Calculated results with some random noise added

Task: estimate the approximate HSE06 result for S_O-C_O in m-HfO₂ (remark: C_O–S_O(+6) may not be converged; C_O–S_O(+4) may not be converged; a level of C_O–S_O may be missing).
Answer: trap level E_t − E_v (4+/6+) 2.27 eV